At the ML-r2SCAN+rVV10 with HSE06 band edges level, a film of trigonal IrGe4(0001) on cubic BeTe(111)A, lattice match 3 (remark: this method failed a lab check) shows a Schottky barrier height for holes of 0.79 eV.
At the ML-r2SCAN+rVV10 with HSE06 band edges level, a film of monoclinic TaSb2(20-1) on cubic Cu3NbS4(100) (remark: this method failed a lab check) shows a Schottky barrier height for holes of 1.12 eV.
At the ML-r2SCAN+rVV10 with HSE06 band edges level, C2/m Ni3Sn4(100) on Cmc21 Si2N2O(110) (remark: this method failed a lab check) shows a Schottky barrier height for holes of 2.47 eV.
At the ML-r2SCAN+rVV10 with HSE06 band edges level, a film of cubic FeRh(110) on orthorhombic Sr3Sn2O7(100) (remark: this method failed a lab check) shows a Schottky barrier height for holes of 3.74 eV.
According to ML-r2SCAN+rVV10 with HSE06 band edges, a film of cubic Cr(111) on tetragonal CuGaTe2(110) (remark: this method failed a lab check) has a Schottky barrier height for holes of 0.53 eV.
According to ML-r2SCAN+rVV10 with HSE06 band edges, Pm-3m TiRu(110) on F-43m BAs(110) (remark: this method failed a lab check) has a Schottky barrier height for holes of 0.58 eV.
At the ML-r2SCAN+rVV10 with HSE06 band edges level, a film of orthorhombic ScGe(001) on tetragonal SnO2(100) (remark: this method failed a lab check) shows a Schottky barrier height for holes of 3.45 eV.
At the ML-r2SCAN+rVV10 with HSE06 band edges level, a film of orthorhombic HfTe5(010) on monoclinic HfZrO4(102) [ferroelectric hafnia (210)] (remark: this method failed a lab check) shows a Schottky barrier height for holes of 2.56 eV.
According to ML-r2SCAN+rVV10 with HSE06 band edges, P-6m2 NbN(10-10) on Fm-3m NaBr(100) (remark: this method failed a lab check) has a Schottky barrier height for holes of 1.46 eV.
At the ML-r2SCAN+rVV10 with HSE06 band edges level, a film of tetragonal NbIr(101) on monoclinic MgWO4(010) (remark: this method failed a lab check) shows a Schottky barrier height for holes of 4.41 eV.
At the ML-r2SCAN+rVV10 with HSE06 band edges level, a film of cubic Pd3Sn(110) on trigonal BaMg2Bi2(0001) (remark: this method failed a lab check) shows a Schottky barrier height for holes of 0.05 eV.
According to ML-r2SCAN+rVV10 with HSE06 band edges, a film of hexagonal Pm(0001) on cubic MgO(100) (remark: this method failed a lab check; 4f levels left out) has a Schottky barrier height for holes of 4.79 eV.
At the ML-r2SCAN+rVV10 with HSE06 band edges level, Cmcm ZrSi2(021) on Cmc21 Si2N2O(100), fit 2 (remark: this method failed a lab check) shows a Schottky barrier height for holes of 3.09 eV.
At the ML-r2SCAN+rVV10 with HSE06 band edges level, a film of hexagonal YbSi2(11-20) on hexagonal MgSe(10-10) (remark: this method failed a lab check) shows a Schottky barrier height for holes of 2.21 eV.
According to ML-r2SCAN+rVV10 with HSE06 band edges, a film of cubic LaSb(100) on rhombohedral Bi2Se3(0001) (remark: this method failed a lab check) has a Schottky barrier height for holes of 1.18 eV.
According to ML-r2SCAN+rVV10 with HSE06 band edges, a film of hexagonal YGa2(0001) on cubic BP(111)B (remark: this method failed a lab check) has a Schottky barrier height for holes of 1.07 eV.
According to ML-r2SCAN+rVV10 with HSE06 band edges, a film of hexagonal V2AlC(0001) on SiO2(001) (I-42d) (remark: this method failed a lab check) has a Schottky barrier height for holes of 5.16 eV.
According to ML-r2SCAN+rVV10 with HSE06 band edges, a film of tetragonal FePt(001) on tetragonal ZnF2(100), lattice match 2 (remark: this method failed a lab check) has a Schottky barrier height for holes of 4.74 eV.
At the ML-r2SCAN+rVV10 with HSE06 band edges level, a film of cubic Ta(110) on orthorhombic YScO3(100) (remark: this method failed a lab check) shows a Schottky barrier height for holes of 4.54 eV.
At the ML-r2SCAN+rVV10 with HSE06 band edges level, a film of trigonal TiTe2(0001) on cubic GaP(110) (remark: this method failed a lab check) shows a Schottky barrier height for holes of 0.76 eV.
At the ML-r2SCAN+rVV10 with HSE06 band edges level, a film of hexagonal Be(0001) on tetragonal YPO4(110) (remark: this method failed a lab check) shows a Schottky barrier height for holes of 4.83 eV.
According to ML-r2SCAN+rVV10 with HSE06 band edges, a film of tetragonal Hf3Ge2(111) on hexagonal BN(0001) (remark: this method failed a lab check) has a Schottky barrier height for holes of 3.56 eV.
According to ML-r2SCAN+rVV10 with HSE06 band edges, a film of tetragonal MoO2(101) on trigonal SrMg2As2(10-11), lattice match 3 (remark: this method failed a lab check) has a Schottky barrier height for holes of 0.83 eV.
At the ML-r2SCAN+rVV10 with HSE06 band edges level, I4/mmm MoSi2(110) on R3m InSe(0001) (remark: this method failed a lab check) shows a Schottky barrier height for holes of 1.30 eV.
At the ML-r2SCAN+rVV10 with HSE06 band edges level, Fm-3m TaC(100) on P21/c NdPO4(001) (remark: this method failed a lab check; 4f levels left out) shows a Schottky barrier height for holes of 4.98 eV.
At the ML-r2SCAN+rVV10 with HSE06 band edges level, a film of hexagonal Zr(10-10) on cubic CaS(100) (remark: this method failed a lab check) shows a Schottky barrier height for holes of 3.01 eV.
According to ML-r2SCAN+rVV10 with HSE06 band edges, a film of orthorhombic Cu2SnTe3(010) on rhombohedral LiRhO2(0001) (remark: this method failed a lab check) has a Schottky barrier height for holes of 1.12 eV.
According to ML-r2SCAN+rVV10 with HSE06 band edges, Cmcm BaPd(010) on P3221 SiO2(10-10) (remark: this method failed a lab check) has a Schottky barrier height for holes of 4.95 eV.
According to ML-r2SCAN+rVV10 with HSE06 band edges, a film of cubic YPt3(100) on tetragonal Cu2S(101) (remark: this method failed a lab check) has a Schottky barrier height for holes of 0.84 eV.
According to ML-r2SCAN+rVV10 with HSE06 band edges, a film of hexagonal Zr2InN(0001) on cubic CsPbF3(100) (remark: this method failed a lab check) has a Schottky barrier height for holes of 1.30 eV.
At the ML-r2SCAN+rVV10 with HSE06 band edges level, a film of tetragonal NbPd3(101) on cubic SnF3(111) (remark: this method failed a lab check) shows a Schottky barrier height for holes of 2.90 eV.
According to ML-r2SCAN+rVV10 with HSE06 band edges, a film of cubic CoSi(100) on cubic SrCl2(110) (remark: this method failed a lab check) has a Schottky barrier height for holes of 3.96 eV.